What's the ML-estimated thermal conductivity λ of TlLi9Te5? It's 1.32 W/(m K).